ML estimates for known or invented materials.

Within ML-r2SCAN, CaNiRuP2 (space group No. 119) is found to have a bandwidth of hyperbolic dispersion of 0.000 eV.
Within ML-r2SCAN, BaSnTeO6 (space group P-6c2) is found to have a m_pol (holes) of 8.7 m₀.
Na2BaCoV2O8 (space group P-3) was studied in ML-r2SCAN+U, where its ab-plane effective electron mass equals 3.0 m₀.
CrGe2W2O8 (space group No. 115) was studied in ML-PBEsol+U, where its abs(d_h) equals 0.55 pC/N.
Hf4Pb2C3 (space group No. 166) was studied in ML-r2SCAN, where its Debye temperature equals 281 K.
Ce2SBr4 (space group No. 15) was studied in ML-r2SCAN+U shifted to the HSE06 gap, where its absorption threshold for vertical transitions at α = 10 μm⁻¹ equals 5.41 eV.
Within ML-r2SCAN+U, a (01-1)-oriented surface of Co2B2O5 (cobalt pyroborate) (space group No. 2) (from the bulk band edges) is found to have an electron affinity χ of 2.74 eV.
Within ML-r2SCAN, Ba2Ag2Zn15 (space group No. 166) is found to have a Poisson's ratio σ of 0.308.
Sn4V3ZrN8 (space group No. 166) was studied in ML-r2SCAN, where its bandwidth of hyperbolic dispersion equals 0.025 eV.
ordered Hf0.5Zr0.5V2 (space group No. 216) was studied in ML-r2SCAN, where its RMS Fermi velocity equals 1.74 ×10⁵ m/s.
Sr12ScCr4O18 (space group No. 10) was studied in ML-r2SCANh, where its maximum local magnetic moment equals 2.74 Bohr magnetons.
Within ML-r2SCAN, Na9BS6 (space group No. 1) is found to have a mean acoustic wave velocity of 3.09 km s⁻¹.